Predictions of a model fitted to DFT for materials that may not exist (not first-principles results)

According to ML-DFT-HSE06, the (051) surface of VZnAsO6 [C2221] (from the bulk band edges) has an ionization potential (IP) of 9.5 eV.